Surrogate-model predictions

surrogate r²SCAN+rVV10 predicts that a film of nickel (001) on V-terminated SrVO₃ (001) (remark: this method has passed no lab check, and failed one on pairs that react) has a work of separation of 2.25 J/m².

surrogate r²SCAN+rVV10 gives ruthenium (101̄0) on dimolybdenum nitride (100) a work of separation of 4.5 J/m².

surrogate r²SCAN+rVV10 predicts that Sr(111) on ZrN(001) (rock salt structure) (remark: this method has passed no lab check, and failed one on pairs that react) has a work of separation of 1 J/m².

surrogate r²SCAN+rVV10 predicts that titanium monoboride (101) on indium monosulfide (010) (remark: this method failed a lab check: work of separation) has a work of separation of 3.72 J/m².

surrogate r²SCAN+rVV10 gives tantalum dioxide (100) on iridium (110) a work of separation of 2.57 J/m².

surrogate r²SCAN+rVV10 predicts that Pm-3m YbHg(110) on I4/mmm In(001) has a work of separation of 1.6 J/m².

surrogate r²SCAN+rVV10 gives LaCu₂ (0001) on TiGa₃ (001) a work of separation of 2.76 J/m².

surrogate r²SCAN+rVV10 predicts that P63/mmc Ti2AlC(0001) on P-3m1 Ti2O(01-11) has a work of separation of 3.79 J/m².

surrogate r²SCAN+rVV10 gives Ti₂InN (0001) on cadmium bromide (0001) [4H polytype] (remark: this method failed a lab check: work of separation) a work of separation of 1.79 J/m².

surrogate r²SCAN+rVV10 predicts that potassium chloride (110) on tin monosulfide (100) has a work of separation of 0.26 J/m².

surrogate r²SCAN+rVV10 predicts that Co₂FeAl (110) on pentamolybdenum trisilicide (110) has a work of separation of 4.14 J/m².

surrogate r²SCAN+rVV10 gives Im-3m Na(110) on Fm-3m HoTe(100) a work of separation of 0.59 J/m².